Estimates, from a fitted model

ML-estimated Debye temperature [K]:
Ga2Cr3Lu3Si = 299
Sr2ZnSe0.18W0.82O6 = 365
InSr = 189
YbFe3.4Ru0.6Al8 = 470
YCu2Sb2W2O4 = 266
AgIn3Se5 = 178
NiCuAl2 = 458
Tm0.9Tb0.1 = 187
Sc4SbAs2Se6 = 264
PdLaIn3 = 210
SnSrAs = 216
AgNdSi = 308
LaSi1.11Pt0.89 = 243
P213 Rh0.972Si0.108Ge = 365
Bi2Ta2Sr2OCl2 = 180
SrKP = 253
Fe0.94Cu0.06Al3 = 550
MnNdSrO4 = 432
I4/mmm Ti2CaB2 = 547
TlTa6I11 = 115
P7Ti3 = 619
Mg4Ge6Ru7 = 340
Ti3Sb0.7Ga0.3 = 312
NiGa8Ti2 = 353